These calculated values have been blurred a little, so none is exact.

Note on Be migration by the interstitial mechanism in SiO2 (P3221, α-quartz, charge +2): migration energy (Em) parallel to [0 0 1] with approximate r²SCAN is 0.3 eV.
The entry for S interstitial migration in zinc blende AsGa (q = 0) records the approximate HSE06 E_mig for 3D diffusion as about 1.2 eV.
If approximate HSE06 is used for O interstitial migration in diamond-cubic Si (q = 0) (remark: At the highest saddle the closed shell isn't the lowest electronic state), the resulting E_mig for 3D diffusion is about 2.76 eV.
For vacancy-mediated vanadium diffusion on the Ti sublattice in rock salt NTi, the E_mig for 3D diffusion expected from approximate r²SCAN is 3.53 eV.
The value we adopt for the approximate r²SCAN migration energy (Em) parallel to [0 0 1] of Na interstitial migration in rutile O2Ti (q = +1) is 0.5 eV.
Evaluating the E_mig for 3D diffusion for Ga migration by the interstitial mechanism in Y3Al5O12 (Ia-3d, garnet, charge +1) with approximate r²SCAN gives 0.00 eV.
Question: For V_{O}-mediated S_{O} diffusion in wurtzite OZn (q = +2), what is the migration energy in the (0 0 1) plane in approximate r²SCAN? Answer: 1.49 eV.
Note that the approximate r²SCAN migration energy (Em) parallel to [0 0 1] for Cr interstitial migration in zircon-type O4SiZr (q = +3, unpaired electrons: 3) is 1.66 eV.
The value we adopt for the approximate r²SCAN E_mig for 3D diffusion of Ar migration by the interstitial mechanism in ZnSe (F-43m, zinc-blende, charge 0) is 0.55 eV.
As for V_{O}-mediated N_{O} diffusion in zircon-type O4SiZr (q = -1) (remark: At the highest saddle the closed shell isn't the lowest electronic state), the E_mig for 3D diffusion with approximate HSE06 comes out at 4.17 eV.
The approximate r²SCAN value of the E_mig for 3D diffusion for V_{Ti}-mediated Mo_{Ti} diffusion in C54 Si2Ti (remark: In r2SCAN the search met a form with two or more host atoms on other elements' sites, 1.2 eV under the path's top) is about 4.71 eV.
Estimated E_mig for 3D diffusion for vanadium interstitial migration in zinc blende SZn (q = +2, unpaired electrons: 3) (remark: By the program's test, r2SCAN's top is a crossing of two electronic states, and not a smooth saddle) (approximate HSE06): 1.32 eV.
According to approximate r²SCAN, the E_mig for 3D diffusion for V_{Ge}-mediated C_{Ge} diffusion in diamond-cubic Ge (q = -2) equals about 2.37 eV.
Property: migration energy in the (0 0 1) plane; system: Al interstitial migration in 4H-CSi (q = +3); approximate r²SCAN value: about 2.67 eV.
The approximate HSE06 prediction for the migration energy in the (0 0 1) plane of Co interstitial migration in bulk 2H-Se2W (q = 0, unpaired electrons: 1) (remark: At the lowest form or the saddle a carrier is only weakly bound, and spreads over much of the supercell) is 1.09 eV.
